Neural-network predictions for known or invented materials (not simulated directly).

ML-DFT (r2SCAN) run on Pd2InGaAlAg (No. 115) finished: atomisation energy per atom = 3.8 eV atom⁻¹
ML-DFT (r2SCAN) run on Co2RuAl3 (P4/mmm) finished: atomisation energy per atom = 5.1 eV atom⁻¹
ML-DFT (r2SCAN) run on Zn3Sn (No. 225) finished: atomisation energy per atom = 1.8 eV atom⁻¹
ML-DFT (r2SCAN) run on NaCu2Sb (No. 225) finished: atomisation energy per atom = 2.9 eV atom⁻¹
ML-DFT (r2SCAN) run on Cu4AuSi11As8S8 (No. 115) finished: atomisation energy per atom = 4.0 eV atom⁻¹
ML-DFT (r2SCAN) run on Ti4Ge2C3 (No. 164) finished: atomisation energy per atom = 6.3 eV atom⁻¹
ML-DFT (r2SCAN) run on Ca2ZnGa9FeCo (Pm-3) finished: atomisation energy per atom = 3.1 eV atom⁻¹
ML-DFT (r2SCAN) run on MgIrAsO6 (No. 163) finished: atomisation energy per atom = 4.7 eV atom⁻¹
ML-DFT (r2SCAN) run on Sr2Mn15InIr9Pd18 (No. 10) finished: atomisation energy per atom = 4.7 eV atom⁻¹
ML-r2SCAN+rVV10 run on YTeAs (No. 129) finished: atomisation energy per atom = 4.6 eV atom⁻¹
ML-DFT (r2SCAN) run on Cd(BrO3)(ReO4) (P3) finished: atomisation energy per atom = 4.1 eV atom⁻¹
ML-DFT (r2SCAN) run on Pd8ZnAl2 (No. 12) finished: atomisation energy per atom = 4.4 eV atom⁻¹
ML-DFT (r2SCAN) run on Sc3SiC (No. 107) finished: atomisation energy per atom = 5.6 eV atom⁻¹
ML-r2SCAN+rVV10 run on CuAg3Pt2Cl12 (R-3) finished: atomisation energy per atom = 3.0 eV atom⁻¹
ML-r2SCAN+rVV10 run on Tl2CeZr2Se6 (C2/m) finished: atomisation energy per atom = 4.8 eV atom⁻¹
ML-DFT (r2SCAN) run on Ba2MgNb5O15 (No. 127) finished: atomisation energy per atom = 6.6 eV atom⁻¹
ML-DFT (r2SCAN) run on La2Mg7Zn4Ga4 (No. 148) finished: atomisation energy per atom = 2.5 eV atom⁻¹
ML-DFT (r2SCAN) run on Fe6Co18Ge5W (P63/mmc) finished: atomisation energy per atom = 4.7 eV atom⁻¹
ML-r2SCAN+rVV10 run on Sn3Zn20 (No. 204) finished: atomisation energy per atom = 1.8 eV atom⁻¹
ML-DFT (r2SCAN) run on ZrTiAuF (No. 63) finished: atomisation energy per atom = 5.3 eV atom⁻¹
ML-DFT (r2SCAN) run on LiCd2InS4 (No. 10) finished: atomisation energy per atom = 3.1 eV atom⁻¹
ML-DFT (r2SCAN) run on Sr2AuSi2 (No. 12) finished: atomisation energy per atom = 3.9 eV atom⁻¹
ML-DFT (r2SCAN) run on BaSrNi2As4 (No. 187) finished: atomisation energy per atom = 3.9 eV atom⁻¹
ML-DFT (r2SCAN) run on Co3RhSe6 (R-3) finished: atomisation energy per atom = 3.8 eV atom⁻¹